Estimated by a model fitted to DFT

With ML-r2SCAN, we obtain for C_As–V_As pair in the +2 charge state in GaAs (zinc-blende) a hopping barrier for long-range diffusion of 2.35 eV. Calculations on vacancy-mediated Fe_C (V_C partner) carrying total charge +3 in SiC (4H) with ML-estimated HSE06 yield a migration barrier of 5.41 eV. With estimated HSE06, we obtain for substitutional lithium on the indium sublattice beside a silver atom occupying an indium site in zinc-blende InP a complex binding energy for total charge 0 of 0.75 eV. With estimated HSE06, we obtain for K on Zr's site next to Nb on Zr's site in monoclinic ZrO2 (remark: shallow levels aren't counted) a transition level above valence band (+2/0) of 0.88 eV. With ML-estimated HSE06, we obtain for Mo on Al's site next to O on N's site in wurtzite AlN [P63mc] (remark: shallow levels aren't counted) a depth of the +1/0 level below the CBM of 1.89 eV. With estimated HSE06, we obtain for Ag on Si's site next to Ga on Si's site in silicon a fixed-charge binding energy for Ag_Si(+1) + Ga_Si(-1) + h⁺ → Ag_Si–Ga_Si(+1) of 1.28 eV. Calculations on vacancy-mediated Pt_N (V_N partner) in rock-salt TiN with ML-r2SCAN yield a migration barrier of 3.62 eV. Calculations on Nb in place of one B atom next to a Co atom at an interstitial site in hexagonal BN with ML-predicted HSE06 yield a binding energy (positive if they attract) (Nb_B(0) + Co_i(+1) → Nb_B–Co_i(+1)) of 1.11 eV. With ML-HSE06, we obtain for substitutional As on the N sublattice paired with interstitial Cu in wurtzite GaN a binding energy (positive if they attract) (As_N(0) + Cu_i(+1) → As_N–Cu_i(+1)) of 0.33 eV. With ML-HSE06, we obtain for B on Mg's site next to Sr on Mg's site in periclase (MgO) a charge-conserving binding energy for B_Mg(0) + Sr_Mg(0) → B_Mg–Sr_Mg(0) of 0.52 eV. Calculations on N migration by the interstitial mechanism in HfO2 [P21/c] (monoclinic, charge -1) with ML-predicted HSE06 yield a migration energy of 2.1 eV. With ML-r2SCAN, we obtain for B migration by the interstitial mechanism in HfZrO4 [Pc] (ordered ferroelectric, charge +1) a kinetic barrier to long-range diffusion of 1.28 eV. Calculations on Mn substituting for Sn next to a H interstitial in litharge-type SnO with surrogate HSE06 yield a binding energy evaluated at the valence band's top of 0.12 eV. Calculations on a nearest-neighbor pair of substitutional Si on the Y sublattice and Ga at an O site in bixbyite Y2O3 with estimated HSE06 (remark: shallow levels aren't counted) yield a (+1/0) level measured from the valence band maximum of 3.25 eV. With ML-predicted HSE06, we obtain for a vacancy left by a missing Se atom and the Ti-on-Zn substitution side by side in zinc-blende ZnSe a binding energy (positive if they attract) (Ti_Zn(0) + v_Se(-2) → Ti_Zn–v_Se(-2)) of 0.94 eV. With ML-estimated HSE06, we obtain for the nearest-neighbour pair of In on the Mo sublattice and one P atom in place of a host S atom in 2H-MoS2 [P63/mmc] a neutral-state association energy of 0.36 eV. With ML-predicted HSE06, we obtain for F on O's site next to I on O's site in anatase TiO2 (remark: shallow levels aren't counted) a transition level above valence band (+6/+4) of 0.7 eV. Calculations on a complex of Ca occupying one Ga site and La on the Ga sublattice at nearest-neighbour separation in zinc-blende GaSb with estimated HSE06 yield a stabilization energy of the pair in Ca_Ga(-1) + La_Ga(0) + h⁺ → Ca_Ga–La_Ga(0) of 0.02 eV. Calculations on one Fe atom in an interstitial position paired with substitutional Ti on the Ge site at nearest-neighbour distance in rutile GeO2 [P42/mnm] with ML-predicted HSE06 (remark: shallow levels aren't counted) yield a transition level above valence band (+1/0) of 3.39 eV. Calculations on Ge substituting for Si with the As-on-N substitution as its nearest neighbour in β-Si3N4 with estimated HSE06 yield a Fermi-level-dependent binding energy at mid-gap of 0.27 eV. With ML-predicted HSE06, we obtain for a nearest-neighbor pair of substitutional tungsten on the aluminum sublattice and an aluminum atom occupying an oxygen site in rhombohedral LaAlO3 [R-3c] (remark: shallow levels aren't counted) a transition level above valence band (+2/+1) of 3.26 eV. Calculations on the Zn_Si-Li_i pair in α-quartz SiO2 with estimated HSE06 yield a complex binding energy, Zn_Si(-1) + Li_i(+1) → Zn_Si–Li_i(0) of 1.72 eV. Calculations on Be on In's site next to Si on Ga's site in crystalline InGaZnO4, with Ga and Zn ordered in rows with estimated HSE06 yield a neutral binding energy of 2.59 eV. Calculations on a complex of substitutional Br on the O site and the Sr_Al substitutional defect at nearest-neighbour separation in θ-Al2O3 with estimated HSE06 yield a binding energy (positive if they attract) (Br_O(+1) + Sr_Al(0) → Br_O–Sr_Al(+1)) of 1.07 eV. With surrogate HSE06, we obtain for a Hf atom occupying a W site next to substitutional Re on the W sublattice in tungstenite (WS2) [P63/mmc] (remark: shallow levels aren't counted) a ε(0/-1) − E_V of 0.13 eV. Calculations on the P_F-Mn_i complex in fluorite CaF2 with ML-estimated HSE06 yield a binding energy (positive if they attract) (P_F(-2) + Mn_i(+1) → P_F–Mn_i(-1)) of 2.44 eV. With ML-HSE06, we obtain for a single Sn atom replacing Ga paired with the Ni-on-Ga substitution at nearest-neighbour distance in beta-Ga2O3 [C2/m] a charge-neutral pair binding energy of 3.05 eV. With ML-r2SCAN, we obtain for Nb on interstitial sites with charge +5 in hexagonal La2O3 a hopping barrier for long-range diffusion of 2.13 eV. With ML-HSE06, we obtain for Sc at a site normally held by Hf immediately neighbouring the F_i defect in hafnon, HfSiO4 a binding energy for all-neutral constituents of 1.2 eV. With ML-HSE06, we obtain for the first-neighbour pair formed by the S-on-O substitution and the Mo-on-In substitution in bixbyite In2O3 (remark: shallow levels aren't counted) a thermodynamic charge transition level (+7/+5) from the valence band of 0.02 eV. With ML-estimated HSE06, we obtain for Mn occupying one Sr site and an extra Be atom between lattice sites side by side in tetragonal SrTiO3 (remark: shallow levels aren't counted) a thermodynamic +3/+2 level above the valence band of 1.14 eV. With ML-predicted HSE06, we obtain for diffusing Ti interstitials carrying total charge +2 in diamond a migration energy of 2.1 eV.